Compound  Space group  Theory  Volume [Å³/atom]
RuAgRb2Cl6  C2/m  ML-r²SCAN+rVV10  25.3